Ni2Pd3Bi (21-31) (R-3m, No. 166)
functional: ML-r2SCAN meta-GGA
electron work function: 4.40 eV

Au6MgAl2 (110) (C2/c, No. 15)
functional: ML-r²SCAN+rVV10
electron work function: 4.60 eV

V2AlP2 (041) (Cmmm, No. 65)
functional: ML-r2SCAN meta-GGA
electron work function: 4.48 eV

Zr4CoGa3 (013) (Pmm2, No. 25)
functional: ML-r2SCAN meta-GGA
electron work function: 4.08 eV

Zr (100) (Pm-3n, No. 223)
functional: ML-r2SCAN meta-GGA
electron work function: 3.50 eV

L10 IrTi (110)
functional: ML-GGA-PBEsol
electron work function: 4.44 eV

Sc2TiCo5B2 (11-20) (P3m1, No. 156)
functional: ML-r²SCAN+rVV10
electron work function: 4.10 eV

TiPd5Hg2 (110) (Immm, No. 71)
functional: ML-r2SCAN meta-GGA
electron work function: 4.55 eV